Estimated by a model fitted to DFT

Crystal  Method  Remark  Result
Pnma NiGe(001) on I4/mmm Gd2BiO2(101)  ML-estimated r2SCAN+rVV10  -  work per unit area to separate the interface into two free surfaces 1.09 J/m^2
P63/mmc Ho(0001) on Fm-3m LaS(100)  ML-estimated r2SCAN+rVV10  -  work per unit area to separate the interface into two free surfaces 1.4 J/m^2
I4/m Hf5Te4(110) on Pm-3m YMg(100)  ML-estimated r2SCAN+rVV10  -  work per unit area to separate the interface into two free surfaces 1.58 J/m^2
P63mc PbI2(0001) on P63/m Sr3GaN3(0001)  ML-estimated r2SCAN+rVV10  -  work per unit area to separate the interface into two free surfaces 0.41 J/m^2
CuZn(110)/Ti-terminated Ti2GaC(0001) interface  ML-estimated r2SCAN+rVV10  this method has passed no lab check, and failed one on pairs that react  reversible work per unit area to separate the interface into two free surfaces 3.96 J/m^2
CuZn(110)/Ti2N(110) interface  ML-estimated r2SCAN+rVV10  this method has passed no lab check, and failed one on pairs that react  reversible work per unit area to separate the interface into two free surfaces 2.89 J/m^2
I4/mmm SrGa4(103) on Pm-3m BaZrO3(100)  ML-estimated r2SCAN+rVV10  this method failed a lab check: work of separation  work per unit area to separate the interface into two free surfaces 1.1 J/m^2
I41md NbP(103) on Pnma IrGe(001)  ML-estimated r2SCAN+rVV10  -  work per unit area to separate the interface into two free surfaces 2.17 J/m^2